# Learned estimates of DFT results for real and hypothetical materials (not calculations)

Task: estimate the ML-r2SCAN+rVV10 result for a-SiMgBON (28.1 at.% Si, 10.6 at.% Mg, 2 at.% B, 38.6 at.% O and 20.8 at.% N) (remark: a learned potential made the glass).
Answer: E-modulus 127 GPa

Task: estimate the ML-r2SCAN+rVV10 result for amorphous Ta48H52 at 1.836 g/cm³ (remark: a learned potential made the glass).
Answer: E-modulus 147 GPa

Task: estimate the ML-r2SCAN+rVV10 result for amorphous 53TiO₂·26ZrO₂·21HfO₂ (remark: a learned potential made the glass).
Answer: E-modulus 133 GPa

Q: What does ML-r2SCAN+rVV10 give for amorphous Ge35Al35Sn30 oxide (remark: a learned potential made the glass)?
A: The E-modulus is 113 GPa.

Task: estimate the ML-r2SCAN+rVV10 result for amorphous B60Ca31Al9 oxynitride with 44% N (remark: a learned potential made the glass).
Answer: E-modulus 74 GPa

Q: What does ML-r2SCAN+rVV10 give for a-Zr₂₃As₂₀Sb₅Te₅₂ (remark: a learned potential made the glass)?
A: The E-modulus is 29 GPa.

Task: estimate the ML-r2SCAN result for amorphous Ni₆₃Ta₂₉W₈ alloy (remark: a learned potential made the glass; the modulus is about 15% above a fully relaxed glass's).
Answer: E-modulus 155 GPa

Q: What does ML-r2SCAN+rVV10 give for amorphous In71Mg21Sn8 oxide (remark: a learned potential made the glass)?
A: The E-modulus is 114 GPa.

Task: estimate the ML-r2SCAN+rVV10 result for a-Ge₈Sb₁₂Te₅₂Se₂₈ (remark: a learned potential made the glass).
Answer: E-modulus 19 GPa

Q: What does ML-r2SCAN+rVV10 give for amorphous 66Ga₂O₃·22.6Y₂O₃·11.3TiO₂ (remark: a learned potential made the glass)?
A: The E-modulus is 112 GPa.

Q: What does ML-r2SCAN+rVV10 give for amorphous 53HfO₂·47WO₃ (remark: a learned potential made the glass)?
A: The E-modulus is 67 GPa.

Task: estimate the ML-r2SCAN+rVV10 result for amorphous As48Sb13Sn14Si25 (remark: a learned potential made the glass).
Answer: E-modulus 46 GPa

Task: estimate the ML-r2SCAN+rVV10 result for amorphous 68.1Ta₂O₅·21.8HfO₂·10.1TiO₂ (remark: a learned potential made the glass).
Answer: E-modulus 98 GPa

Task: estimate the ML-r2SCAN+rVV10 result for amorphous Ti57Hf35P8 oxide (remark: a learned potential made the glass).
Answer: E-modulus 120 GPa

Q: What does ML-r2SCAN+rVV10 give for amorphous 27.4B₂O₃·39.5SiO₂·33.1MgO (remark: a learned potential made the glass)?
A: The E-modulus is 61 GPa.

Task: estimate the ML-r2SCAN+rVV10 result for amorphous Si16Sn9Te75 (remark: a learned potential made the glass).
Answer: E-modulus 19 GPa